Crystal & Symmetry & Method & Static dielectric constant ε$_{0}$ \\
\hline
La$_{3}$AgSnSe$_{7}$ & #173 & ML-r2SCAN and r2SCAN+rVV10 & 17.0 \\
Lu$_{2}$O$_{2}$(O$_{2}$) & #164 & ML-r2SCAN meta-GGA & 10.9 \\
Na2Ca6Zn3RuO14 & P-62c & ML-r2SCAN and HSE06 & 14.7 \\
Tl3AlP4 & P42/nmc & ML-r2SCAN meta-GGA & 21.3 \\